## CuGe15Si16 (Fm-3m)
ML-r2SCAN results
compression modulus: 82 GPa

## Ge2Sb2Te5(0001) [P-3m1]/Al2O3(11-23) [R-3c] heterojunction, fit 2
ML-r²SCAN+rVV10 with HSE06 band edges results
valence band offset ΔEv (positive if lower in the substrate): 2.32 eV

## rhombohedral Al5Si (No. 166)
ML-r2SCAN results
predicted energy gap: 0.00 eV

## amorphous Zn77B23 oxide
ML-r²SCAN+rVV10 results
remark: a learned potential made the glass
Young's modulus: 81 GPa

## film of crystalline TaN on HfSiO4
ML-r2SCAN results
remark: a learned potential made the glass
unrelaxed work of separation: 0.75 J m-2

## BaSn2O3 (C2)
ML-r2SCAN results
remark: without LO-TO splitting
maximum zone-center phonon frequency (no LO-TO splitting): 632 1/cm

## cubic Ra2HfGeO6 (No. 221), (210) face, from the bulk band edges
ML-r2SCAN results
VBM depth below vacuum: 4.92 eV

## Hf3Bi2Sb2 (C2/m)
ML-r²SCAN+rVV10 results
predicted energy gap: 0.00 eV

## fcc Ni, dilute limit of Ge doping
ML-r2SCAN results
dissolution energy from the elemental solute: -0.78 eV

## orthorhombic C10H4CuN2S8 (No. 58)
ML-r²SCAN+rVV10 results
plasma energy: 0.75 eV

## amorphous Al81Sr19 oxide
an ML model of a learned potential results
mass per unit volume: 3.24 g/cm^3

## monoclinic SrZn2Sn2 (No. 11)
ML-r2SCAN results
electron-phonon resistivity at 300 K: 23.6 micro-ohm cm

## SrZnO2(001) [Pnma]/ZnV2O6(001) [C2/m] heterojunction
ML-r²SCAN+rVV10 with HSE06 band edges results
valence band offset ΔEv (positive if lower in the substrate): 0.58 eV

## cubic Cs4SbP3 (No. 215)
ML-r²SCAN+rVV10 results
G-modulus: 6.4 GPa

## cubic Mg2C (No. 225)
ML-HSE06 results
high-frequency dielectric constant: 7.56

## SrSn0.75Ti0.25O3–SrSnO3 heterointerface, strained to PbSnO3 (001)
an ML model of a dielectric-dependent hybrid+SOC results
remark: this method failed a lab check
conduction band offset ΔEc (positive if lower in the first layer): -1.06 eV

## amorphous As57Te43
ML-r²SCAN with HSE06's shift results
remark: a learned potential made the glass; this method failed a lab check
predicted optical gap E_opt from Tauc extrapolation: 0.67 eV

## tetragonal Zr3FeRh2 (No. 123), (113) face
ML-r2SCAN results
work function Φ: 3.68 eV

## rhombohedral Al2WN4 (No. 148)
ML-r2SCAN results
ion-clamped dielectric constant (r²SCAN): 5.05

## orthorhombic NpIrSn (No. 38)
ML-PBEsol results
compression modulus: 135 GPa

## Al(111) on NbB(010) (CrB structure)
ML-r²SCAN+rVV10 results
remark: this method failed a lab check
interfacial work of separation: 3.82 J m-2

## monoclinic Mg3Sn4Ge8Se15 (No. 12), (001) face
ML-r²SCAN+rVV10 results
surface energy σ: 0.29 J m-2

## Cs8CuAu7Se16 (Fdd2), neutral Se vacancy, Se-rich
ML-r2SCAN results
defect formation energy: 0.48 eV

## film of crystalline IrNi on HfO2
ML-r2SCAN results
remark: a learned potential made the glass
unrelaxed work of separation: 1.56 J m-2

## rhombohedral TlLa7GaAl7O24 (No. 146)
ML-r2SCAN results
G-modulus: 110 GPa

## tetragonal CaLa3Zn4P3N (No. 131)
ML-r2SCAN results
electron-phonon resistivity at 300 K: 55 micro-ohm cm

## amorphous Ge29Mg15Se56
ML-r²SCAN+rVV10 results
remark: a learned potential made the glass
formation energy relative to the pure elements: -0.46 eV atom⁻¹

## Zr3GeO8(001) [I-42m] with a MgPd(100) [Pm-3m] overlayer
ML-r²SCAN+rVV10 with HSE06 band edges results
remark: this method failed a lab check
n-type Schottky barrier height: 1.02 eV

## monoclinic SrCa2MgF8 (No. 10), at 300 kelvin
ML-r2SCAN results
κ_lat without phonon-isotope scattering: 2.67 W/(m K)

## SnSeS (P3m1), Co on Sn's site
ML-r²SCAN+rVV10 with HSE06 band edges results
remark: further charges may be stable
(0/−) charge transition level above the VBM: 0.98 eV

## a-SiO2/a-HfO2 heterostructure with a ternary oxide interlayer of 75 cation% U and 25 cation% Ta
ML-r2SCAN results
remark: a learned potential made the glass; this method failed a lab check; the HfO2 is largely crystalline
threshold voltage shift ΔVth: -0.260 V

## hexagonal Hf (No. 194), dilute limit of Au doping
ML-r2SCAN results
dissolution energy from the elemental solute: -0.46 eV